Estimates, from a fitted model

For each compound: ML-estimated band gap [eV]; ML-estimated temperature of fusion [K]
Sr₄TiN₃.₂As₀.₈ (P1̄): 1.39 1600
Pb₂SO: 1.13 1100
Fe0.6Ag0.4Cr2S4: 0.75 1500
CsTm2Ag3Te5: 1.28 1200
Ca₂FeVS₁.₈O₄.₂: 1.36 1500
SnS0.2Te0.8 (P4/nmm): 0.28 980
Nd₀.₈Eu₁.₂Sn₂O₇: 3.27 2100
Mn₁.₉₃Co₁.₀₇TeO₆: 2.26 1600
K₂AgGaS₃ (P2₁/c): 2.83 1000
Ru0.03Sn0.97SO4: 3.47 720
SnPd₂Se₆: 0.80 950
Sc(KSe)3: 2.41 1200
LiGa₀.₇In₀.₃Te₂ (I4̄2d): 1.88 940
TmH₆N₃O₉ (P1̄): 3.98 490
Lu₀.₂₈Er₀.₇₂VO₄: 3.66 2000
Rb0.43Cs0.57SnI3 (Pnma): 1.59 650